amorphous Ge12P5Se61S22 by ML-r2SCAN with HSE06's shift (remark: a learned potential made the glass; this method failed a lab check) -> predicted Tauc gap energy ET 1.80 eV
AsSc4Te3 in Cmmm, No. 65 by ML-r2SCAN -> incompressibility 70 GPa
Be2SeTe in Pmc2_1, No. 26, (111) face by ML-r2SCAN+rVV10 -> surface formation energy 0.60 J m-2
Al in P6_3/mmc, No. 194, Co in dilute solid solution by ML-r2SCAN -> enthalpy of dissolution of the solute from its elemental form -0.62 eV
CuF4Zn in I4/mcm, No. 140, (101) face by ML-r2SCAN+U+rVV10 -> surface formation energy 0.81 J m-2
InAs1−xPx (x = 0.875)/Al0.8125Ga0.1875As0.25Sb0.75 on a (001) InP substrate by ML-HSE06+SOC (remark: this method failed a lab check) -> conduction-band edge of Al0.8125Ga0.1875As0.25Sb0.75 above that of InAs0.125P0.875 0.70 eV
Mg0.375Zn0.625O/In0.3125Al0.25Ga0.4375N on Al0.1875Ga0.8125N(0001) by ML-HSE06+SOC (remark: this method failed a lab check) -> valence-band edge of Mg0.375Zn0.625O above that of In0.3125Al0.25Ga0.4375N -0.38 eV
F6HfLiRb in P-31c, No. 163 by ML-HSE06 -> electronic dielectric constant 1.91
Si(100) with a PdCoO2 overlayer, with interfacial Be by ML-r2SCAN with HSE06 band edges (remark: this method failed a lab check) -> ΦBn 0.39 eV
ZnO/AlxGa1−xN (x = 0.5625) on a (0001) GaN substrate by ML-HSE06+SOC (remark: this method failed a lab check) -> valence-band edge of ZnO above that of Al0.5625Ga0.4375N 0.45 eV
crystalline Lu3Ti/a-ZrO2, interfacial oxygen 4.5 nm⁻² by ML-r2SCAN (remark: a learned potential made the glass; this method failed a lab check) -> effective gate work function φm,eff 3.44 eV
β-Al1.25In0.5Ga0.25O3/β-Al0.75In0.5Ga0.75O3 on a (−201) β-Al0.25In0.25Ga1.5O3 substrate by an ML model of a dielectric-dependent hybrid+SOC (remark: this method failed a lab check) -> valence-band edge of β-Al1.25In0.5Ga0.25O3 above that of β-Al0.75In0.5Ga0.75O3 -0.20 eV
Zr4VCu in P4/mcc by ML-r2SCAN -> incompressibility 102 GPa
amorphous 86.9Y2O3-13.1PbO (mol%) by ML-r2SCAN+rVV10 (remark: a learned potential made the glass) -> Young's modulus 104 GPa
H6N2O12S3 in P-1, No. 2 by ML-r2SCAN+rVV10 -> electron effective mass 15.6 m_e
Cs2KUBr6 in P-1 by ML-HSE06 -> predicted band gap Eg 2.76 eV